Estimates from a network trained on simulations for known or invented materials (not first-principles results)

ML-r2SCAN+U run on O8P2SbV in P21/m, monoclinic, (100) surface plane, from the bulk band edges finished: IP = 6.79 eV
ML-r2SCAN run on InAs (110) contacted by YH2 finished: interfacial energy γ = -0.29 J m⁻²
ML-r2SCAN with HSE06 band edges run on Ba4MgN6Si2 in Fddd, orthorhombic, Ga at the Si position, under the most favorable growth conditions for the defect (remark: further charges may be stable) finished: formation energy with the Fermi level at midgap = 0.90 eV
ML-r2SCAN run on AuCsTe3Th in Cmcm, orthorhombic, (130) surface plane, from the bulk band edges finished: IP = 4.40 eV
ML-HSE06 with spin–orbit coupling run on AlAs0.3125P0.6875/Al0.4375Ga0.5625As0.9375Sb0.0625 interface, strained to In0.125Ga0.875P (110) (remark: this method failed a lab check) finished: valence band offset (AlAs0.3125P0.6875 relative to Al0.4375Ga0.5625As0.9375Sb0.0625) = -0.98 eV
an ML model of a dielectric-dependent hybrid with spin–orbit coupling run on BaTiO3/LaScO3 interface, strained to KTaO3 (001) (remark: this method failed a lab check) finished: valence band offset (BaTiO3 relative to LaScO3) = 0.23 eV
ML-PBEsol with spin–orbit coupling run on BaNi4Sb2 in R-3m, rhombohedral finished: resistivity ρ at 300 K = 28.9 μΩ·cm
ML-r2SCAN run on Nb9S24Ti4V3 in Fmmm, orthorhombic finished: B_0 = 88 GPa
ML-r2SCAN+rVV10 with HSE06 band edges run on Fm-3m Pd(111) on Fm-3m LiH(100), fit 2 (remark: this method failed a lab check) finished: Schottky barrier height for electrons = 1.31 eV
ML-r2SCAN with HSE06 band edges run on β-Ga2O3 (001) contacted by NiSi (remark: this method failed a lab check) finished: Schottky barrier height for electrons = 0.43 eV
ML-r2SCAN run on Sr4Y4In3Ge4Au in F-43m finished: bare plasma frequency ω_pl = 1.65 eV
ML-r2SCAN+rVV10 with HSE06 band edges run on SSe3Si2 in Cm, monoclinic, N at the S position (remark: further charges may be stable) finished: (−/0) level relative to the valence band maximum = 1.15 eV
ML-r2SCAN+rVV10 run on Li8Ni2O10PtSr2 in C2, monoclinic, (100) surface plane finished: IP = 3.35 eV
ML-r2SCAN+rVV10 run on CaO (calcium oxide) in P4/nmm, tetragonal, neutral Ca vacancy, Ca-rich conditions finished: energy of formation = 8.28 eV
ML-r2SCAN+rVV10 run on Ga3Se7W2 in P-6, hexagonal, neutral Se vacancy, Se-rich conditions finished: energy of formation = 2.87 eV
ML-r2SCANh run on RbBiP4O4F16 in P21 (remark: without LO-TO splitting) finished: maximum zone-center phonon frequency (no LO-TO splitting) = 1215 cm⁻¹
ML-r2SCAN run on Au2LaO16Re4 in C2/m, monoclinic (remark: without LO-TO splitting) finished: maximum zone-center phonon frequency (no LO-TO splitting) = 1029 cm⁻¹
ML-r2SCAN run on Ga2ScZn in P4/mmm, tetragonal finished: enthalpy of formation = -0.49 eV atom⁻¹
ML-r2SCAN+rVV10 with HSE06 band edges run on CuZn (110) on top of orthorhombic perovskite-type LaScO3 (010) finished: Schottky barrier height for electrons = 3.01 eV
ML-r2SCAN+rVV10 with HSE06 band edges run on MgSe3 in P-421m, tetragonal, H interstitial, under the most favorable growth conditions for the defect (remark: further charges may be stable) finished: formation energy with the Fermi level at midgap = 1.47 eV
ML-r2SCAN+rVV10 run on CuZn(110) on Al-ended LiAlO2(101) (γ-LiAlO2 structure) (remark: this method failed a lab check) finished: work of separation = 1.24 J m⁻²
ML-r2SCAN run on VCrFe in P4/nmm finished: estimated energy gap = 0.00 eV
ML-r2SCAN run on glassy SiTiOx (Si:Ti = 51:49) (remark: a learned potential made the glass) finished: formation energy per atom = -2.94 eV atom⁻¹
ML-r2SCAN+rVV10 run on Y2GeO5 (20-1) (C2/c)/ScNbO4 (010) (P2/c) (remark: this method failed a lab check) finished: work of separation = 1.35 J m⁻²
ML-r2SCAN run on Zr3SnO7 in P21/m finished: optical dielectric constant calculated with r2SCAN = 5.09
an ML model of the study of adsorption in HSE06 (starting from r2SCAN's structures) run on PPd in Pnma, orthorhombic, (101) surface plane finished: CO adsorption energy (HSE06) = -0.63 eV
ML-r2SCAN run on largely disordered Al3Ti on amorphous Al2O3 (remark: a learned potential made the glass) finished: work per unit area to separate the interface without relaxation = 1.83 J m⁻²
ML-r2SCAN run on BaNaZr2TaF16 in Fm-3m finished: electron effective mass m* = 27.0 m0
ML-r2SCAN run on Bi2O6SrTi in R3, rhombohedral finished: optical dielectric constant calculated with r2SCAN = 5.36
ML-r2SCAN with HSE06 band edges run on AlInP2 in R3m, rhombohedral, P interstitial (remark: further charges may be stable) finished: (−/0) level relative to the valence band maximum = 1.17 eV
ML-r2SCAN+rVV10 with HSE06 band edges run on GaN (100) (F-43m) with an InSe (0001) (P-6m2) overlayer, coincidence cell 2 finished: valence band offset (InSe relative to GaN) = 1.17 eV
ML-r2SCAN run on amorphous Zr68Si18Ni14 (remark: a learned potential made the glass) finished: formation energy per atom = -0.38 eV atom⁻¹